# Machine-learning estimates (not first-principles results)

Within ML-r2SCAN, amorphous As68Y32 oxide (remark: a learned potential made the glass) is found to have a predicted gap with tail states of 3.62 eV. Within ML-r²SCAN+rVV10, K2Na2ThSe4 (space group P63) is found to have a predicted band gap of 2.67 eV. Sr2BeHf2O7 (space group P-421m) was studied in ML-r2SCAN, where its mean electron mass equals 0.75 electron masses. LaYSc2O6 (space group P4_2mc) (temperature: 300) was studied in ML-r²SCAN+rVV10, where its mean lattice thermal conductivity with one isotope of each element at 300 K by the Boltzmann equation in r2SCAN equals 2.87 W/(m K).